Output of a DFT surrogate for real and hypothetical materials (not simulated directly)

V₆NiPd intermetallic in Pm3̄, no. 200, nickel vacancy migration, path: the easiest / ML-r²SCAN on a learned potential's paths / migration energy barrier: 1.99 eV